Machine-learning estimates for real and hypothetical materials (not simulated directly)

With ML-r²SCAN+rVV10, we obtain for amorphous Ta73Sb20Zn7 oxide (remark: a learned potential made the glass) a mass density (ρ) of 7.11 g cm⁻³.

With ML-r2SCAN, we obtain for amorphous Co67Nb15B12Al6 (remark: a learned potential made the glass) a formation energy E$_{f}$ of -0.01 eV per atom.

With ML-r²SCAN+rVV10, we obtain for the point defect V$_{Te}$ (q = 0) in Cs2 K1 Ta1 Te4 (space group Fddd, No. 70) (Te-rich limit) a formation enthalpy of 3.36 eV.

Calculations on Ge$_{1-x}$Sn$_{x}$ (x = 0.125)/Si$_{1-x}$Ge$_{x}$ (x = 0.28125), coherently strained to (001)-oriented Si with ML-HSE06 + spin-orbit coupling (remark: this method failed a lab check) yield a valence band lineup (Ge$_{0.875}$Sn$_{0.125}$ measured from Si$_{0.71875}$Ge$_{0.28125}$) of 1.02 eV.